amorphous Hf-Si-Ca-Ta-O (cation ratio Hf:Si:Ca:Ta = 60:14:14:12); ML-DFT (r2SCAN) (remark: a learned potential made the glass); static dielectric constant: 15
a-Hf₀.₈Ta₀.₂O₂.₁/gallium arsenide heterojunction; ML-r2SCAN with hybrid band edges (remark: a learned potential made the glass; this method failed a lab check); CBM of Hf₀.₈Ta₀.₂O₂.₁ relative to GaAs: 1.8 eV
indium(101)/β-YF3-type yttrium fluoride (111) stack; ML-r2SCAN+rVV10 (remark: this method failed a lab check); work of separation: 0.4 J/m2
NbRh₃ in contact with c-BN(110); ML-DFT (r2SCAN); interface energy per unit area: 3.9 J/m2
cubic zirconium dodecaboride (111) on an α-Ti₃AlC₂(0001) substrate; ML-r2SCAN+rVV10 (remark: this method failed a lab check); work of separation: 6.9 J/m2
rhombohedral BaNi₂V₂O₈ [R3̄, No. 148]; ML-r2SCAN+U; hole eff. mass: 4 m0
hexagonal Ta₈AlMo₇W₈ [P6/mmm, No. 191], W/Ta site exchange, charge: 0; ML-DFT (r2SCAN); site-exchange energy for two neighboring atoms: 0.0 eV
rhenium(0001)/Zr-terminated orthorhombic perovskite-type strontium zirconate (101) stack; ML-r2SCAN+rVV10 with HSE06 band edges; φ_Bn: 2.0 eV
Ca5Ag3 on O-terminated diamond(001); ML-r2SCAN with HSE06 band edges (remark: this method failed a lab check); φ_Bn: 4.1 eV
hexagonal Co₅Ge₃ [P6₃/mcm, No. 193]; ML-DFT (r2SCAN); direction-averaged coefficient of linear thermal expansion (CLTE) at 300 K: 14 ppm/°C
orthorhombic Na₅C₄S₂ [Cmcm, No. 63]; ML-r2SCAN, quasi-harmonic to first order; mean linear thermal expansion coefficient at 300 K from r2SCAN: 26 ppm/°C
Ba4Zr3TiO12 [I4mm], O migration by the vacancy mechanism, charge: -2, path: the easiest; ML-r2SCAN on a learned potential's paths; E_mig: 0.7 eV
Rb2KZrSeClF4 [I4mm]; ML-DFT (r2SCAN); formation energy from the elements: -3.0 eV/atom
Ni₂In₃ in contact with gallium antimonide (001); ML-DFT (r2SCAN); interface energy per unit area: 0.8 J/m2
hexagonal Re₂CuN [P6̄m2, No. 187]; ML-DFT (r2SCAN); shear elastic modulus: 146 GPa
triclinic VCu₇NiO₇ [P1̄, No. 2]; ML-r2SCAN+U; hole eff. mass: 4 m0
cubic LaPb₃(110) on an orthorhombic cobalt sulfarsenide (010) substrate; ML-r2SCAN+rVV10 (remark: this method failed a lab check); work of separation: 1.4 J/m2
NaTaO3/K0.5Ag0.5Ta0.25Sb0.75O3 on PbHf0.25Sn0.75O3(001); an ML model of a dielectric-dependent hybrid with spin–orbit coupling (remark: this method failed a lab check); VBM of NaTaO₃ relative to K₀.₅Ag₀.₅Ta₀.₂₅Sb₀.₇₅O₃: -0.1 eV
VP4 on β-Ga2O3(001); ML-DFT (r2SCAN); interface energy per unit area: 1.3 J/m2
monoclinic Si₅H₂Br₂S₃ [P2₁/c, No. 14]; ML-hybrid DFT (HSE06); predicted E_g: 2.9 eV
TaMg3Au12 [P4/mmm], (110) surface; ML-DFT (r2SCAN); work function: 4.6 eV
triclinic TiTl₂CdAg₂TeS₄ [P1̄, No. 2]; ML-r2SCAN+rVV10; hole eff. mass: 1.1 m0
orthorhombic Ir₅CuZn₆ [Cmmm, No. 65]; ML-DFT (r2SCAN); formation energy from the elements: -0.2 eV/atom
Y7Mo7O30 [R-3], Y and Mo on each other's sites, charge: 0; ML-r2SCAN+U; site-exchange energy for two neighboring atoms: 2.6 eV
tetragonal MgFe₅Sb [P4/mmm, No. 123], neutral antimony vacancy defect, Sb-rich; ML-DFT (r2SCAN); ΔE_f: 2.2 eV
rhombohedral Rb₄CdSb₂ [R3̄m, No. 166], interstitial hydrogen atom; an ML model of the study of a defect (r2SCAN, against HSE06's band edges) (remark: further charges may be stable); ΔE_f of the defect at midgap under optimal growth conditions for its formation: 1.0 eV
In0.75Ga0.25As0.875Sb0.125/GaAs0.5625Sb0.4375 on GaSb(001); ML-HSE06 with spin–orbit coupling (remark: this method failed a lab check); CBM of GaAs₀.₅₆₂₅Sb₀.₄₃₇₅ relative to In₀.₇₅Ga₀.₂₅As₀.₈₇₅Sb₀.₁₂₅: 0.4 eV
orthorhombic Sc₅Bi₄Mo₂Se₃ [Cmc2₁, No. 36]; ML-r2SCAN+rVV10; bulk elastic modulus: 77 GPa
monoclinic Cs₂NaInBr₄ [P2/m, No. 10]; ML-r2SCAN+rVV10; hole eff. mass: 2.1 m0
hexagonal TiGeO₃ [P6₃/mcm, No. 193]; ML-hybrid DFT (HSE06); predicted E_g: 2.0 eV
amorphous Hf-Nb-Zr-O (cation ratio Hf:Nb:Zr = 60:21:19); ML-r2SCAN+rVV10 (remark: a learned potential made the glass); dens.: 7.6 g cm⁻³
a-Sc₀.₉In₀.₁O₁.₅/gallium nitride heterojunction; ML-r2SCAN with hybrid band edges (remark: a learned potential made the glass; this method failed a lab check); CBM of Sc₀.₉In₀.₁O₁.₅ relative to GaN: 1.2 eV